Within ML-r2SCAN+D3, amorphous Ge19Si10Se71 (remark: a learned potential made the glass) is found to have an estimated band gap E_g excluding band-tail states of 1.84 eV.

LaVO4 (R32) was studied in ML-r2SCAN, where its modulus of rigidity (G) equals 31.9 GPa.

Bi2Te3(0001) (R-3m) deposited on LaAlO3(01-12) (R-3c) was studied in ML-r2SCAN+rVV10 (remark: this method failed a lab check), where its work of separation per unit area equals 0.55 J/m2.

C on N's site in BaMg3TiN4 (Cm) was studied in ML-r2SCAN with HSE06 band edges (remark: further charges may be stable), where its charge-state transition level (0/−1) referenced to the VBM equals 1.23 eV.

Within ML-r2SCAN+rVV10 with HSE06 band edges, NiAl(110) on YAlO3(001) (orthorhombic perovskite structure) is found to have an electron injection barrier of 3.33 eV.

The (100) surface of Cs2SbCl6 (Fdd2) was studied in ML-r2SCAN, where its E_vac − E_F equals 5.48 eV.

Ge2 Hf1 Sb1 Te1 Zr1 (No. 129) was studied in ML-r2SCAN+rVV10, where its modulus of rigidity (G) equals 64 GPa.

Mo2 Re1 W1 (No. 129) was studied in ML-r2SCAN, from the Fermi surface, where its average Drude plasma frequency equals 6.68 eV.

Within ML-r2SCAN+rVV10, Ti5Si4(100) (P41212) deposited on V2GaC(0001) (P63/mmc) (remark: this method failed a lab check) is found to have a work of separation per unit area of 4.32 J/m2.

Within ML-r2SCAN, the interface between Sc3CoC4 and β-Ga2O3(001) is found to have an interfacial energy of -2.87 J/m2.

Within ML-r2SCAN, Ag1 Ca1 Cu1 P1 S2 Se2 (No. 2) is found to have a modulus of rigidity (G) of 15.0 GPa.

Ag2 Li3 Pa1 Se7 Sn2 (No. 143) was studied in ML-r2SCAN, where its ion-clamped dielectric constant (r²SCAN) equals 8.5.

Within ML-r2SCAN, CaNiMgGa2 (I-4m2) is found to have an estimated E_gap of 0.00 eV.

Within ML-r2SCAN+rVV10, monolayer MoSi2N4 on Pb(111) is found to have an unrelaxed separation energy per unit area of 0.32 J/m2.

Al(001) on Ca-ended CaSnO3(010) (orthorhombic perovskite structure) was studied in ML-r2SCAN+rVV10 with HSE06 band edges, where its electron injection barrier equals -0.08 eV.

Within ML-r2SCAN+rVV10, Va_{O} (q = 0) in Ca2 Ga1 In5 O11 (No. 1) (O-rich) is found to have an E_form of 4.27 eV.

the interface between VP4 and CdZnTe2(001) was studied in ML-r2SCAN, where its interfacial energy equals 0.99 J/m2.

The (1-10) face of Al2 O4 (No. 2) was studied in ML-r2SCAN, where its specific surface energy equals 1.01 J/m2.

the FeRh(111) (Pm-3m)/Zn2SnO4(101) (Imma) [spinel (111)] interface was studied in ML-r2SCAN+rVV10 with HSE06 band edges (remark: this method failed a lab check), where its electron injection barrier equals -0.03 eV.

largely disordered CuNb on an amorphous HfO2 substrate, with 2 O/nm² at the interface was studied in ML-r2SCAN (remark: a learned potential made the glass; this method failed a lab check), where its effective work function of the metal on the dielectric equals 4.03 eV.

amorphous Ti0.6Sc0.4O1.31N0.33 on GaN was studied in ML-r2SCAN with hybrid band edges (remark: a learned potential made the glass; this method failed a lab check), where its conduction band offset (Ti0.6Sc0.4O1.31N0.33 relative to GaN) equals 0.49 eV.

Within ML-r2SCAN+rVV10 with HSE06 band edges, 1L α-In2Se3 (octahedral In down) contacted by Pb(111) (remark: this method failed a lab check) is found to have an electron injection barrier of -0.53 eV.

Al1 La1 Mg1 S4 (No. 74) was studied in ML-r2SCAN, where its ε(0) equals 14.0.

Within ML-HSE06, In1 La1 O11 Sn4 (No. 75) is found to have an electronic dielectric constant of 4.00.